Surrogate-model predictions

According to ML-predicted HSE06, interstitial Co next to a N interstitial in diamond cubic Si (Fd-3m) has a binding energy for E_F pinned at the valence band's top of 0.39 eV.
According to ML-predicted HSE06, Ga on the B sublattice directly beside the C_i defect in h-BN (P63/mmc) has a binding energy (attraction positive) for Ga_B(0) + C_i(-1) → Ga_B–C_i(-1) of 1.09 eV.
According to ML-predicted HSE06, an extra O atom between lattice sites adjacent to Sc at a site normally held by Si in alpha-quartz SiO2 has a pair binding energy at total charge -1 of 0.52 eV.
According to estimated HSE06, Fe on Ga's site next to Si on Ga's site in zinc-blende GaAs (F-43m) has a pair binding energy (Fe_Ga(-1) + Si_Ga(+1) → Fe_Ga–Si_Ga(0)) of 0.34 eV.
According to surrogate HSE06, P substituting for O as a nearest neighbour of a single La atom replacing Hf in monoclinic HfO2 has a neutral-state association energy of 2.69 eV.
At the ML-estimated HSE06 level, the Re_Ga-V_Ga pair in beta-Ga2O3 (C2/m) shows a neutral binding energy of 5.65 eV.
At the estimated HSE06 level, Sr occupying one Hf site in the first coordination shell of Li on the Hf sublattice in HfZrO4 (Pc) (an ordered alloy) shows a pair binding energy (Li_Hf(-1) + Sr_Hf(0) → Li_Hf–Sr_Hf(-1)) of 1.67 eV.
At the estimated HSE06 level, the Li_i-Li_i pair in germanium shows a binding energy at E_F = mid-gap of -0.24 eV.
At the surrogate HSE06 level, P occupying one N site adjacent to S at a site normally held by N in beta-Si3N4 (P63/m) shows a binding energy of the +1 complex of 0.1 eV.
At the surrogate HSE06 level, a complex of Li on the Ga site and a Fe interstitial in wurtzite GaN shows a stabilization energy of the pair in Li_Ga(0) + Fe_i(+2) → Li_Ga–Fe_i(+2) of 3.14 eV.
According to ML-predicted HSE06, an Y_Ga substitution beside substitutional Mn on the In sublattice in CuAu-I ordered InGaAs2 (P-4m2) (an ordered alloy) has a neutral binding energy of 0.14 eV.
According to ML-estimated HSE06, Ag on the Zn sublattice with a single Zn vacancy as its nearest neighbour in wurtzite ZnO has an energy gain upon Ag_Zn(0) + v_Zn(0) → Ag_Zn–v_Zn(0) of 0.8 eV.
At the ML-estimated HSE06 level, a C_Al substitution paired with lithium at an aluminum site in α-Al2O3 (R-3c) shows a charge-conserving binding energy for C_Al(+1) + Li_Al(0) → C_Al–Li_Al(+1) of 1.66 eV.
According to estimated HSE06, nickel replacing a titanium atom next to phosphorus at an oxygen site in anatase (TiO2) has a E_B (neutral) of 3.68 eV.
According to surrogate HSE06, the Bi_Si-Ga_C complex in 4H-SiC (P63mc) has a binding energy (positive if they attract) (between neutral defects) of 2.26 eV.
At the surrogate HSE06 level, Lu in place of one W atom next to a vacant S site in 2H-WS2 shows a pair binding energy at total charge -1 of 0.27 eV.
According to estimated HSE06, the nearest-neighbour pair of interstitial H and Al at a site normally held by In in cubic InP (F-43m) has a binding energy, neutral complex from neutral partners of 0.15 eV.
At the estimated HSE06 level, B on Al's site next to Lu on Al's site in wurtzite AlN shows a binding energy (positive if they attract) (Fermi level at mid-gap) of 0.31 eV.
At the estimated HSE06 level, magnesium on the indium site next to an extra, interstitial fluorine atom in InGaZnO4 (P2/m) (an ordered alloy) shows an energy lowering upon pairing, Mg_In(0) + F_i(+1) → Mg_In–F_i(+1) of 1.05 eV.
At the surrogate HSE06 level, Cl on O's site next to a vacancy of O in rock-salt MgO shows a binding energy (positive if they attract) (Cl_O(+1) + v_O(0) → Cl_O–v_O(+1)) of 0.17 eV.
At the ML-predicted HSE06 level, a complex of substitutional Zr on the Zn sublattice and interstitial S in zinc-blende ZnS shows a binding energy in the neutral charge state of 1.21 eV.
According to ML-HSE06, one Hf atom in place of a host Al atom paired with Be substituting for La at nearest-neighbour distance in rhombohedral perovskite LaAlO3 has a binding energy (positive if they attract) (Fermi level at the conduction band's bottom) of 1.05 eV.
According to ML-predicted HSE06, Li on Ca's site next to O on F's site in fluorite CaF2 has a stabilization energy of the pair in Li_Ca(-1) + O_F(-1) → Li_Ca–O_F(-2) of -0.33 eV.
At the surrogate HSE06 level, Li on Sn's site next to interstitial Sn in alpha-SnO shows a pair binding energy at total charge +1 of 1.35 eV.